Estimates, from a fitted model

Columns: ML-estimated bulk modulus [GPa]; ML-estimated coefficient of thermal expansion [ppm/°C]
CeNi2P2: 110 15
WZn2K2Cl12: 13 30
F-43m Zn0.9Be0.1Te: 53 9
NaHgCd3H4O2: 27 24
SnCl1.92F0.08: 24 27
SnIn2: 42 25
NaB: 34 28
TeSb3F: 37 18
IrLa (Pm-3m, cubic): 100 8
Lu3V6Cd: 90 9
lutetium hafnate: 180 9
Ga13Eu3O24: 150 6.3
ErS4 (P4/mbm, tetragonal): 44 15
C0.99Si0.01: 430 1.2
P2S: 12 18
Bi4Sr3CO11: 59 16
Zr2SrH2O6: 100 10
PtNiMn: 180 12
BiCe3SBr10: 25 22
CoClO: 38 17
Pm-3m Lu3AlO: 100 11
DyMn0.9Fe0.1O3: 170 9
NiGdP: 110 12
Cr4YLiO8: 180 9